A fitted model's guesses (not first-principles results).

a-SiO2/(W,Gd)Ox/a-HfO2 (W:Gd = 75:25 in the interlayer) was studied in ML-r²SCAN (remark: a learned potential made the glass; this method failed a lab check; the HfO2 is largely crystalline), where its Vth shift equals -0.22 V.

a-SiO2/(Ga,Y)Ox/a-HfO2 (Ga:Y = 50:50 in the interlayer) was studied in ML-r²SCAN (remark: a learned potential made the glass; this method failed a lab check; the HfO2 is largely crystalline), where its Vth shift equals -0.17 V.

a-SiO2/(Cs,Ca)Ox/a-HfO2 (Cs:Ca = 50:50 in the interlayer) was studied in ML-r²SCAN (remark: a learned potential made the glass; this method failed a lab check; the HfO2 is largely crystalline), where its Vth shift equals -1.61 V.

a-SiO2/(Y,Sr)Ox/a-HfO2 (Y:Sr = 75:25 in the interlayer) was studied in ML-r²SCAN (remark: a learned potential made the glass; this method failed a lab check; the HfO2 is largely crystalline), where its Vth shift equals -0.64 V.

a-SiO2/(In,Sc)Ox/a-HfO2 (In:Sc = 75:25 in the interlayer) was studied in ML-r²SCAN (remark: a learned potential made the glass; this method failed a lab check; the HfO2 is largely crystalline), where its Vth shift equals -0.14 V.

Within ML-r²SCAN, a-SiO2/(Pr,U)Ox/a-HfO2 (Pr:U = 50:50 in the interlayer) (remark: a learned potential made the glass; this method failed a lab check; the HfO2 is largely crystalline) is found to have a Vth shift of -0.30 V.

Within ML-r²SCAN, a-SiO2/(V,Mg)Ox/a-HfO2 (V:Mg = 75:25 in the interlayer) (remark: a learned potential made the glass; this method failed a lab check; the HfO2 is largely crystalline) is found to have a Vth shift of -0.20 V.

Within ML-r²SCAN, amorphous SiO2/HfO2 with an oxide layer of 50% Mo and 50% In, at 10.9×10¹⁴ cations/cm² (remark: a learned potential made the glass; this method failed a lab check; the HfO2 is largely crystalline) is found to have a Vth shift of -0.19 V.

Within ML-r²SCAN, amorphous SiO2/HfO2 with an oxide layer of 50% La and 50% Mo (remark: a learned potential made the glass; this method failed a lab check; the HfO2 is largely crystalline) is found to have a Vth shift of -0.44 V.

Within ML-r²SCAN, a-SiO2/(Be,Sr)Ox/a-HfO2 (Be:Sr = 50:50 in the interlayer) (remark: a learned potential made the glass; this method failed a lab check; the HfO2 is largely crystalline) is found to have a Vth shift of -0.66 V.

Within ML-r²SCAN, a-SiO2/(Lu,In)Ox/a-HfO2 (Lu:In = 75:25 in the interlayer) (remark: a learned potential made the glass; this method failed a lab check; the HfO2 is largely crystalline) is found to have a Vth shift of -0.19 V.

a-SiO2/(In,Lu)Ox/a-HfO2 (In:Lu = 50:50 in the interlayer) was studied in ML-r²SCAN (remark: a learned potential made the glass; this method failed a lab check; the HfO2 is largely crystalline), where its Vth shift equals -0.17 V.

Within ML-r²SCAN, amorphous SiO2/HfO2 with an oxide layer of 50% Ba and 50% U (remark: a learned potential made the glass; this method failed a lab check; the HfO2 is largely crystalline) is found to have a Vth shift of -0.60 V.

Within ML-r²SCAN, a-SiO2/(B,Eu)Ox/a-HfO2 (B:Eu = 50:50 in the interlayer) (remark: a learned potential made the glass; this method failed a lab check; the HfO2 is largely crystalline) is found to have a Vth shift of -0.34 V.

Within ML-r²SCAN, a-SiO2/(Ac,Sc)Ox/a-HfO2 (Ac:Sc = 75:25 in the interlayer) (remark: a learned potential made the glass; this method failed a lab check; the HfO2 is largely crystalline) is found to have a Vth shift of -0.52 V.

an amorphous SiO2/HfO2 stack with a layer of thallium oxide at a cation areal density of 10.9×10¹⁴ cm⁻² was studied in ML-r²SCAN (remark: a learned potential made the glass; this method failed a lab check; the HfO2 is largely crystalline), where its Vth shift equals -1.16 V.

Within ML-r²SCAN, a-SiO2/(Nd,W)Ox/a-HfO2 (Nd:W = 75:25 in the interlayer) (remark: a learned potential made the glass; this method failed a lab check; the HfO2 is largely crystalline) is found to have a Vth shift of -0.43 V.

Within ML-r²SCAN, a-SiO2/(La,Sc)Ox/a-HfO2 (La:Sc = 75:25 in the interlayer) (remark: a learned potential made the glass; this method failed a lab check; the HfO2 is largely crystalline) is found to have a Vth shift of -0.54 V.

Within ML-r²SCAN, a-SiO2/(Mg,Y)Ox/a-HfO2 (Mg:Y = 50:50 in the interlayer) (remark: a learned potential made the glass; this method failed a lab check; the HfO2 is largely crystalline) is found to have a Vth shift of -0.37 V.

a-SiO2/(Nd,Li)Ox/a-HfO2 (Nd:Li = 75:25 in the interlayer) was studied in ML-r²SCAN (remark: a learned potential made the glass; this method failed a lab check; the HfO2 is largely crystalline), where its Vth shift equals -0.69 V.

Within ML-r²SCAN, amorphous SiO2/HfO2 with an oxide layer of 50% Nd and 50% W (remark: a learned potential made the glass; this method failed a lab check; the HfO2 is largely crystalline) is found to have a Vth shift of -0.35 V.

Within ML-r²SCAN, amorphous SiO2/HfO2 with an oxide layer of 75% Nb and 25% Gd (remark: a learned potential made the glass; this method failed a lab check; the HfO2 is largely crystalline) is found to have a Vth shift of -0.19 V.

Within ML-r²SCAN, a-SiO2/(Na,Mg)Ox/a-HfO2 (Na:Mg = 75:25 in the interlayer) (remark: a learned potential made the glass; this method failed a lab check; the HfO2 is largely crystalline) is found to have a Vth shift of -1.32 V.

Within ML-r²SCAN, a-SiO2/(Gd,Yb)Ox/a-HfO2 (Gd:Yb = 50:50 in the interlayer) (remark: a learned potential made the glass; this method failed a lab check; the HfO2 is largely crystalline) is found to have a Vth shift of -0.37 V.

Within ML-r²SCAN, amorphous SiO2/HfO2 with an oxide layer of 50% Eu and 50% Lu (remark: a learned potential made the glass; this method failed a lab check; the HfO2 is largely crystalline) is found to have a Vth shift of -0.35 V.

an amorphous SiO2/HfO2 stack with a layer of boron oxide was studied in ML-r²SCAN (remark: a learned potential made the glass; this method failed a lab check; the HfO2 is largely crystalline), where its Vth shift equals -0.14 V.

a-SiO2/(Sc,Nb)Ox/a-HfO2 (Sc:Nb = 50:50 in the interlayer) was studied in ML-r²SCAN (remark: a learned potential made the glass; this method failed a lab check; the HfO2 is largely crystalline), where its Vth shift equals -0.11 V.

Within ML-r²SCAN, a-SiO2/(Ba,Al)Ox/a-HfO2 (Ba:Al = 75:25 in the interlayer) (remark: a learned potential made the glass; this method failed a lab check; the HfO2 is largely crystalline) is found to have a Vth shift of -1.08 V.

Within ML-r²SCAN, a-SiO2/(La,Sn)Ox/a-HfO2 (La:Sn = 50:50 in the interlayer) (remark: a learned potential made the glass; this method failed a lab check; the HfO2 is largely crystalline) is found to have a Vth shift of -0.37 V.

Within ML-r²SCAN, a-SiO2/(Ca,Ga)Ox/a-HfO2 (Ca:Ga = 75:25 in the interlayer) (remark: a learned potential made the glass; this method failed a lab check; the HfO2 is largely crystalline) is found to have a Vth shift of -0.66 V.

Within ML-r²SCAN, a-SiO2/(La,Na)Ox/a-HfO2 (La:Na = 75:25 in the interlayer) (remark: a learned potential made the glass; this method failed a lab check; the HfO2 is largely crystalline) is found to have a Vth shift of -0.97 V.